Q: What does ML-HSE06 give for a missing S atom in cubic HfOS in P213 (remark: further charges may be stable)?
A: The (+1/0) donor level above the valence band is 2.78 eV.

Q: What does ML-r2SCAN with HSE06 band edges give for F replacing O in orthorhombic Li3PO4 in Pmn21 (remark: further charges may be stable)?
A: The (+1/0) donor level above the valence band is 5.06 eV.

Q: What does ML-r2SCAN+rVV10 with HSE06 band edges give for H in an interstitial position in orthorhombic HgZnSe2 in Pna21 (remark: further charges may be stable)?
A: The (+1/0) donor level above the valence band is 1.06 eV.

Q: What does ML-r2SCAN with HSE06 band edges give for a N-on-Si antisite in tetragonal CdSiN2 in I-42d (remark: further charges may be stable)?
A: The (+1/0) donor level above the valence band is 2.24 eV.

Q: What does ML-r2SCAN with HSE06 band edges give for Si replacing P in monoclinic IrP2 in P21/c (remark: further charges may be stable)?
A: The (+1/0) donor level above the valence band is 0.06 eV.

Q: What does ML-HSE06 give for a Se-on-P antisite in rhombohedral ZnAlPSe in R3m (remark: further charges may be stable)?
A: The (+1/0) donor level above the valence band is 2.87 eV.

Q: What does ML-HSE06 give for Tm on Cd's site in Cd3ZnO4 in Pmn21 (remark: further charges may be stable; 4f levels left out)?
A: The (+1/0) donor level above the valence band is 1.25 eV.

Task: estimate the ML-r2SCAN+rVV10 with HSE06 band edges result for a missing Ir atom in trigonal LiIrTl2H6 in P-3m1 (remark: further charges may be stable).
Answer: (+1/0) donor level above the valence band 1.54 eV

Task: estimate the ML-HSE06 result for an Al-on-La antisite in orthorhombic LaAlS3 in Pna21 (remark: further charges may be stable).
Answer: (+1/0) donor level above the valence band 0.57 eV

Task: estimate the ML-r2SCAN with HSE06 band edges result for In replacing Cd in tetragonal AgCd2AlS4 in I-42m (remark: further charges may be stable).
Answer: (+1/0) donor level above the valence band 2.42 eV

Q: What does ML-HSE06 give for O vacancy in HfTi3O8 in P1 (remark: further charges may be stable)?
A: The (+1/0) donor level above the valence band is 3.92 eV.

Q: What does ML-r2SCAN with HSE06 band edges give for F replacing S in tetragonal SrGaAlS4 in P4/nbm (remark: further charges may be stable)?
A: The (+1/0) donor level above the valence band is 2.85 eV.

Q: What does ML-r2SCAN+rVV10 with HSE06 band edges give for Ta replacing K in hexagonal K6Ba2USnTe9 in P63 (remark: further charges may be stable)?
A: The (+1/0) donor level above the valence band is 1.01 eV.

Task: estimate the ML-DD-RSH-CAM result for an O interstitial in monoclinic Gd2O3 in C2/m (remark: further charges may be stable).
Answer: (+1/0) donor level above the valence band 1.24 eV

Q: What does ML-HSE06 give for Mg on Li's site in Li4SrP2 in R-3m (remark: further charges may be stable)?
A: The (+1/0) donor level above the valence band is 1.60 eV.

Task: estimate the ML-r2SCAN with HSE06 band edges result for F replacing O in monoclinic Lu3NbO7 in Cm (remark: further charges may be stable).
Answer: (+1/0) donor level above the valence band 3.61 eV

Q: What does ML-HSE06 give for Te on I's site in CuC3NH4I in P-1 (remark: further charges may be stable)?
A: The (+1/0) donor level above the valence band is 0.17 eV.

Task: estimate the ML-r2SCAN+rVV10 with HSE06 band edges result for Gd replacing Zn in monoclinic Zn2Sn2As3P in C2 (remark: further charges may be stable; 4f levels left out).
Answer: (+1/0) donor level above the valence band 0.97 eV

Q: What does ML-HSE06 give for La replacing W in orthorhombic Ga3WN5 in Pca21 (remark: further charges may be stable)?
A: The (+1/0) donor level above the valence band is 0.84 eV.

Q: What does ML-r2SCAN with HSE06 band edges give for Br replacing Se in orthorhombic PtGeSe in Pca21 (remark: further charges may be stable)?
A: The (+1/0) donor level above the valence band is 0.81 eV.

Q: What does ML-r2SCAN with HSE06 band edges give for Mg on Al's site in Al2GeO5 in Pnnm (remark: further charges may be stable)?
A: The (+1/0) donor level above the valence band is 0.54 eV.

Task: estimate the ML-r2SCAN+rVV10 with HSE06 band edges result for La replacing Ba in hexagonal Ba10Sr3GaSb9 in P63/mcm (remark: further charges may be stable).
Answer: (+1/0) donor level above the valence band 0.87 eV

Q: What does ML-r2SCAN with HSE06 band edges give for Si replacing Ga in monoclinic LiGaW2O8 in P2/c (remark: further charges may be stable)?
A: The (+1/0) donor level above the valence band is 3.86 eV.

Q: What does ML-HSE06 give for Co replacing vanadium in monoclinic Ca5VP4 in P21 (remark: further charges may be stable)?
A: The (+1/0) donor level above the valence band is 0.11 eV.

Q: What does ML-DD-RSH-CAM give for Al on Na's site in Na2AuSb in Cmcm (remark: further charges may be stable)?
A: The (+1/0) donor level above the valence band is 0.69 eV.

Q: What does ML-HSE06 give for Sm replacing Ag in monoclinic Ag2MgSiSe3S in Cm (remark: further charges may be stable; 4f levels left out)?
A: The (+1/0) donor level above the valence band is 1.55 eV.

Task: estimate the ML-r2SCAN with HSE06 band edges result for Te replacing N in tetragonal YGaN2 in I-42d (remark: further charges may be stable).
Answer: (+1/0) donor level above the valence band 2.87 eV

Q: What does ML-DD-RSH-CAM give for a N interstitial in hexagonal B6O3N4 in P-62m (remark: further charges may be stable)?
A: The (+1/0) donor level above the valence band is 1.79 eV.

Task: estimate the ML-r2SCAN+rVV10 with HSE06 band edges result for vanadium replacing Bi in trigonal SrMg2Bi2 in P-3m1 (remark: further charges may be stable).
Answer: (+1/0) donor level above the valence band 0.01 eV

Task: estimate the ML-r2SCAN+rVV10 with HSE06 band edges result for B replacing Si in orthorhombic SiS2 in Ibam (remark: further charges may be stable).
Answer: (+1/0) donor level above the valence band 0.36 eV

Q: What does ML-r2SCAN with HSE06 band edges give for H in an interstitial position in orthorhombic Sr2Bi2O7 in Imma (remark: further charges may be stable)?
A: The (+1/0) donor level above the valence band is 1.67 eV.

Task: estimate the ML-HSE06 result for a Se-on-Zn antisite in tetragonal Na2ZnSiSe4 in I-4 (remark: further charges may be stable).
Answer: (+1/0) donor level above the valence band 0.63 eV